Surrogate-model predictions

bixbyite Sc2O3, H_i interstitial beside an In_Sc substitution by surrogate HSE06 (remark: shallow levels aren't counted) -> ε(+1/-1) − E_V 3.77 eV
sapphire (Al2O3), Ti substituting for Al adjacent to an extra Mn atom between lattice sites by ML-HSE06 (remark: shallow levels aren't counted) -> (0/-1) level measured from the valence band maximum 6.28 eV
cubic InP (F-43m), nearest-neighbour configuration of an interstitial C atom and the Se_P substitutional defect by estimated HSE06 (remark: shallow levels aren't counted) -> ε(0/-1) − E_V 1.31 eV
cuprite (Cu2O), B on Cu's site next to W on Cu's site by ML-HSE06 (remark: shallow levels aren't counted) -> thermodynamic charge transition level (+2/+1) from the valence band 0.72 eV
monoclinic HfO2 (P21/c), I on O's site next to S on O's site by surrogate HSE06 (remark: shallow levels aren't counted) -> location of ε(+7/+5) above the valence band edge 0.66 eV
h-BN (P63/mmc), Ge on B's site next to interstitial Cr by ML-HSE06 (remark: shallow levels aren't counted) -> thermodynamic charge transition level (0/-1) from the valence band 4.95 eV
quartz (SiO2) (P3221), first-neighbour pair formed by the Sr-on-Si substitution and one Ga atom in place of a host Si atom by estimated HSE06 (remark: shallow levels aren't counted) -> -2/-3 thermodynamic level (from VBM) 4.76 eV
β-Ga2O3 (C2/m), nearest-neighbor pair of substitutional tungsten on the gallium sublattice and substitutional molybdenum on the gallium sublattice by ML-estimated HSE06 (remark: shallow levels aren't counted) -> position of the +1/0 level above the VBM 3.44 eV
hafnon, HfSiO4, single S atom replacing O and substitutional Ge on the Hf site side by side by ML-HSE06 (remark: shallow levels aren't counted) -> location of ε(0/-2) above the valence band edge 5.07 eV
4H-SiC, nearest-neighbor pair of substitutional Cl on the C sublattice and Ca replacing a Si atom by estimated HSE06 (remark: shallow levels aren't counted) -> thermodynamic +1/0 level above the valence band 2.58 eV
wurtzite AlN, one Mn atom in an interstitial position paired with one Cl atom in place of a host N atom at nearest-neighbour distance by ML-predicted HSE06 (remark: shallow levels aren't counted) -> transition level above valence band (+3/+2) 1.94 eV
rutile GeO2, Mn_Ge-Te_O pair by ML-predicted HSE06 (remark: shallow levels aren't counted) -> location of ε(0/-1) above the valence band edge 2.58 eV